Estimated by a model fitted to DFT

surrogate r²SCAN+rVV10 run on cubic ScAl3(110)/L21 Co2FeAl(100) finished: interfacial work of separation = 4.35 J m⁻²
surrogate r²SCAN+rVV10 run on β-Mo2N(101)/cubic CdS(110) (remark: this method failed a lab check: work of separation) finished: interfacial work of separation = 2.36 J m⁻²
surrogate r²SCAN+rVV10 run on fcc Ni(110)/zircon-type TbAsO4(100) (remark: this method failed a lab check: work of separation) finished: interfacial work of separation = 1.28 J m⁻²
surrogate r²SCAN+rVV10 run on cubic SrTl(110)/α-V3S(110) finished: interfacial work of separation = 1.61 J m⁻²